Machine-learning estimates, not calculations

Formula	Method	Remark	Work of separation [J/m²]
manganese arsenide (10$\bar{1}$0) [P6$_{3}$/mmc]/niobium phosphide (103) [I4$_{1}$md]	ML-r2SCAN+rVV10	-	1.45
Ti$_{3}$AlN(100) [Pm$\bar{3}$m]/magnesium antimonate (100) [P4$_{2}$/mnm]	ML-r2SCAN+rVV10	this method failed a lab check: work of separation	4.26
Fm-3m GeTe(111) on P63/mmc MoSe2(0001)	ML-r2SCAN+rVV10	-	0.3
BaAg$_{5}$(10$\bar{1}$0) [P6/mmm]/titanium diboride (10$\bar{1}$1) [P6/mmm]	ML-r2SCAN+rVV10	-	1.8